These calculated values have been blurred a little, so none is exact

CuAu-I ordered InGaAs2 (space group P-4m2), Te on As's site next to a vacancy of As, an ordered alloy by approximate hybrid DFT (HSE06) → E_bind for Te_As^{+} + V_As^{+} + 2 e⁻ ⇌ (Te_As–V_As)^{0} (energy released on pairing) -0.35 eV
monoclinic ZrO2 (space group No. 14), germanium–tantalum complex (GeZr–TaZr) by approximate hybrid DFT (HSE06) → E_bind for neutral defects (energy released on pairing) 0.62 eV
3C-SiC (space group No. 216), aluminum–phosphorus complex (AlSi–PSi) by approximate hybrid DFT (HSE06) → E_bind for Al_Si^{-} + P_Si^{+} ⇌ (Al_Si–P_Si)^{0} (energy released on pairing) 0.86 eV
wurtzite GaN (space group No. 186), boron–gallium complex (B_Ga–Ga_i) by approximate hybrid DFT (HSE06) → E_bind for neutral defects (energy released on pairing) 3.54 eV